This document contains no calculations or measurements, only machine-learned estimates of what each named method would give. Some random noise has been added.

Q: What is the ML-predicted hybrid DFT (HSE06) binding energy (positive if they attract) (between neutral defects) for the Pt_{Ge}-Ru_{Si} complex in zinc blende Si0.5Ge0.5 (F-43m, ordered alloy)? A: -0.1 eV.
The ML-predicted DFT (r2SCAN) result for the segregation energy (energy change on moving the dopant from inside the semiconductor to its most stable interface site) of an interstitial O atom placed at the Ni2B (relaxed from COD 1511265)-on-Ge(111) interface (remark: an idealized interface) is about -0.1 eV.
The association energy for neutral defects (positive means attraction) obtained with ML-predicted hybrid DFT (HSE06) for the Sr-Li pair (Sr(Hf)–Li(Hf)) in o-HfO₂ (Pca2₁, No. 29) is 0.8 eV.
In the ML-predicted r²SCAN+rVV10 description of Pd(001) bonded to Al2O3(11-20) (corundum type) with an amount of Cl equivalent to 0.44 ML in between (remark: this method failed a lab check: a work of adhesion's change between two substrates), the relaxed adhesion energy (work per area to split the interface, minimized over which surface keeps the impurity) is 0.5 J/m^2.
For a complex of one vacancy and one Sn and two Be on adjoining lattice sites in Ge (remark: all defects neutral), we find the ML-predicted hybrid DFT (HSE06) cumulative binding energy to be 2.2 eV.
Here the pair binding energy for neutral defects (positive if bound) for Be on Zn's site next to Pt on Ga's site in InGaZnO4 (P2/m, an ordered alloy) is given by ML-predicted hybrid DFT (HSE06) as 0.36 eV.
Within ML-predicted hybrid DFT (HSE06), the binding energy (positive if they attract) (between neutral defects) for the complex formed by an interstitial Zr atom and a substitutional Be impurity at the Si site in zinc-blende Si0.5Ge0.5 (F-43m, ordered alloy structure) comes to 1.9 eV.
The ML-predicted DFT (r2SCAN) prediction for the best-site segregation energy (interface minus semiconductor interior) of an interstitial vanadium atom located at the Si(001)/amorphous SiN0.52O1.22 boundary (remark: an idealized interface; a learned potential made the glass) is about 0.0 eV.
With exchange and correlation described by ML-predicted hybrid DFT (HSE06), the complex binding energy (> 0 is attractive) for neutral defects for Al on Zn's site next to H on Se's site in zinc-blende ZnSe (F-43m) is 1.55 eV.
